These notes report only estimates from a machine-learned model of what the named methods would give, not calculations or measurements. Some random noise has been added.

Property: full dissociation energy (cost of separating the cluster into a vacancy and individual dopants, all neutral); system: the vacancy-dopant cluster Be2V in diamond cubic Si (Fd-3m); surrogate hybrid DFT (HSE06) value: 3.0 eV.
The table lists the surrogate hybrid DFT (HSE06) binding energy of the added interstitial for interstitial Cl added to a cluster of four Be substituted next to a vacancy in diamond cubic Si (Fd-3m) (remark: all defects neutral) as 5.8 eV.
Density functional theory with surrogate hybrid DFT (HSE06) puts the neutral-interstitial binding energy for a vacancy decorated with four Al on adjacent substitutional sites in diamond cubic Si (Fd-3m) after capturing the Al_i defect at about 1.9 eV.
What does surrogate hybrid DFT (HSE06) give for the binding energy (positive if they attract) (between neutral defects) of an yttrium–niobium defect pair (Y_Si–Nb_Si) in zincblende Si0.5Ge0.5 (an ordered alloy)? 1.4 eV.
Going by surrogate hybrid DFT (HSE06), the trap binding energy (last interstitial only, all species neutral, positive if trapped) for interstitial S added to the Sb3V complex in diamond-cubic Ge (Fd-3m) should be about 1.4 eV.
The binding energy Eb for neutral defects (positive means attraction) for vanadium on Si's site next to interstitial Ta in zinc-blende SiGe (F-43m, an ordered alloy), according to surrogate hybrid DFT (HSE06), is 2.09 eV.
We consider the defect in diamond-cubic Ge (Fd-3m) made by adding an extra S atom between lattice sites to a complex of one vacancy and four Sb on adjoining lattice sites, for which the surrogate hybrid DFT (HSE06) interstitial detachment energy (cost of moving the added interstitial far from the cluster, all species neutral) is about 0.1 eV.
According to surrogate hybrid DFT (HSE06), the capture energy (drop in energy on adding one neutral interstitial to the neutral cluster) for interstitial Fe bound to a cluster of three Sb substituted next to a vacancy in diamond-cubic Ge (No. 227) equals 2.7 eV.
If surrogate hybrid DFT (HSE06) is used for the H–Ru complex (H_Ge–Ru_Ge) in zinc-blende SiGe (ordered arrangement of the alloy atoms), the resulting binding energy for neutral defects (positive if bound) is 0.55 eV.
Density functional theory with surrogate hybrid DFT (HSE06) puts the binding energy (positive if they attract) (between neutral defects) for a Ru–B defect pair (Ru_{Si}–B_{Si}) in Si at -0.1 eV.
Estimated interstitial-to-cluster binding energy for a dopant-vacancy complex of composition Si3V in diamond-cubic Ge after capturing an extra Pt atom between lattice sites (remark: all defects neutral) (surrogate hybrid DFT (HSE06)): 4.86 eV.
Surrogate hybrid DFT (HSE06) predicts the interstitial trapping energy (energy before capture minus energy after, neutral charge states throughout) for elemental silicon (Si) containing a single Hf interstitial attached to a monovacancy with three Bi substituted in its first shell to be 1.68 eV.
With exchange and correlation described by surrogate hybrid DFT (HSE06), the binding energy Eb (positive = bound) for neutral defects for a defect pair of a F-on-Si substitution and a Cr-on-Ge substitution (FSi–CrGe) in zinc-blende Si0.5Ge0.5 (ordered alloy) is about 2.3 eV.
The value we adopt for the surrogate hybrid DFT (HSE06) pairing energy (positive = bound) for neutral defects of a pair made of a substitutional Co dopant and Cl in an interstitial position in diamond cubic silicon (Fd-3m) is about 1.0 eV.
In this work, the pairing energy (energy released on pairing) for neutral pair from neutral constituents for the silicon vacancy complexed with substitutional iron on the germanium site in zinc-blende Si0.5Ge0.5 (an ordered alloy) at the surrogate hybrid DFT (HSE06) level is 1.9 eV.
